Surrogate-model predictions

According to ML-estimated hybrid DFT (HSE06), Ge on Zr's site next to Sn on Zr's site in monoclinic ZrO2 (P21/c) (remark: shallow levels aren't counted) has a transition level above valence band (0/-2) of 3.73 eV.